Machine-learning estimates, not calculations

trigonal Ti6O(10-10)/MgCu2-type HfMo2(111) | ML-predicted r²SCAN+rVV10 | interfacial work of separation: 5.18 J/m2